# Values estimated by a neural network for materials that may not exist

When amorphous (SiO2)0.637(Ga2O3)0.117(GeO2)0.145(CaO)0.101 is calculated with ML-r2SCAN+rVV10 (remark: a learned potential made the glass), the tensile modulus is 64 GPa.